| Compound | Symmetry | Method | Remark | Result |
|---|---|---|---|---|
| Cs4ZnAgOF6 | P-1, no. 2 | ML-r²SCAN | - | mean electron mass 11 m_e |
| ScNb3Sn2N2 | P3m1 | ML-r²SCAN | - | energy of formation -0.9 eV/atom |
| Gd3O2N | Immm | ML-r²SCAN | - | estimated band gap 0.0 eV |
| hexagonal Zr2InN(0001)/orthorhombic Ba3GeO(010) interface | - | ML-r2SCAN+rVV10 with HSE06 band edges | this method failed a lab check | electron barrier 0.6 eV |